ML estimates for materials that may not exist (not simulated directly):

ML-r2SCAN+rVV10 predicts that amorphous InZnSnOx (In:Zn:Sn = 74:21:5) (remark: a learned potential made the glass) has a mass density ρ_m of 6.69 g cm⁻³.
ML-r2SCAN+rVV10 gives FeCdNbLa5S9 (R3m) a plasma energy ħω_p of 0.77 eV.
ML-r2SCAN+rVV10 gives RbEr2Cu3S5 (Cmcm) a G of 38.0 GPa.
ML-r2SCAN+rVV10 predicts that Ag3Te2SO2 (R-3) (remark: without LO-TO splitting) has a highest Γ-point phonon frequency of 691 cm-1.
ML-r²SCAN gives the (10-11) Ga5Ca surface (P6/mmm) a work function Φ of 4.08 eV.
ML-r²SCAN predicts that the (114) Fe2ZrGe2 surface (I4/mmm) has a specific surface energy of 1.40 J/m2.
ML-r2SCAN+U predicts that PaSnCsO5 (C2/c) has an estimated bandgap of 3.60 eV.
ML-r²SCAN gives fluorite calcium fluoride a total (electronic + ionic) dielectric constant of 7.4.
ML-HSE06 gives Ge2P2S6 (Pc) a high-frequency dielectric constant ε_∞ of 6.00.
ML-r²SCAN gives La2N2Se (C2/c) a G of 46.8 GPa.
ML-r2SCAN+rVV10 with HSE06 band edges gives I41/amd Mo2N(101) on F-43m YNiBi(100) (remark: this method failed a lab check) an E_c − E_F at the interface of 0.22 eV.
ML-r2SCAN+rVV10 predicts that In3Bi (R-3m) has a plasma energy ħω_p of 7.06 eV.
ML-r2SCAN+rVV10 with HSE06 band edges gives indium substituting for magnesium in ordered Mg0.5Cd0.5GeAs2 (I-4) (remark: further charges may be stable) an ε(+/0) − E_v of 1.08 eV.
ML-r²SCAN predicts that a crystalline Ru3Ni gate on HfSiO4 (remark: a learned potential made the glass; this method failed a lab check) has an effective gate work function φ_m,eff of 4.87 eV.
ML-r2SCAN, quasi-harmonic to first order predicts that Y2In4O9 (Pnma) has a mean linear thermal expansion coefficient at 300 K from r2SCAN of 7.6 ppm/°C.
ML-r2SCAN+rVV10 predicts that a film of Rh (111) on PdCoO2 (01−12) (remark: this method failed a lab check) has a separation work of 2.49 J/m2.
ML-r²SCAN predicts that an AuIn2/3C-SiC (110) Schottky contact has an interface energy per unit area of 2.27 J/m2.
ML-r²SCAN gives the (2-21) Sc4P5 surface (P-1) a work function Φ of 4.59 eV.
ML-HSE06 predicts that the (10-1) Ce2N2Se surface (C2/c) (from the bulk band edges) has an E_vac − E_VBM of 5.10 eV.
ML-HSE06 gives the (001) C11H24N2O4 surface (P1) (from the bulk band edges) an E_vac − E_VBM of 6.11 eV.
ML-r2SCAN+D3 predicts that amorphous S0.57Si0.23Ge0.2 (remark: a learned potential made the glass) has a formation energy of -0.41 eV/atom.
ML-r2SCAN+rVV10 predicts that NaSn2SbCl8 (P2/m) has an estimated bandgap of 2.41 eV.
ML-r2SCAN with HSE06 band edges gives O vacancy in SrCuNi10O12 (C2/m) (in the growth that favours it most) (remark: further charges may be stable) a defect formation energy at mid-gap of 1.89 eV.
ML-r2SCAN+rVV10 gives the (110) Li2Si7As6 surface (C2/m) a specific surface energy of 0.56 J/m2.
ML-r2SCAN and r2SCAN+rVV10 predicts that Sn2CaN2H10 (C2) has a total (electronic + ionic) dielectric constant of 8.1.
ML-r2SCAN+rVV10 with HSE06 band edges predicts that monolayer PtSe2 on TiN(100) (remark: this method failed a lab check) has an E_c − E_F at the interface of 0.49 eV.
ML-r²SCAN gives Ta2Be (P-3m1) an E_f of -0.04 eV/atom.
ML-r²SCAN gives the (010) facet of Ba2V2O7 (barium pyrovanadate) (Fdd2) a specific surface energy of 0.48 J/m2.
ML-r2SCAN+rVV10 predicts that hexagonal MoS2 (0001)/Si (110) (remark: this method failed a lab check) has an ideal work of separation (W_sep) of 0.38 J/m2.
ML-r²SCAN predicts that the (221) PbSO surface (Cmmm) has an E_vac − E_VBM of 4.84 eV.
ML-r2SCAN+rVV10 predicts that TiLa2O4Cl2 (Cmmm) has a G of 39.4 GPa.
ML-r2SCAN with HSE06's shift gives amorphous B0.64Nb0.36O1.86 (remark: a learned potential made the glass; this method failed a lab check) an estimated Tauc bandgap E_g of 4.51 eV.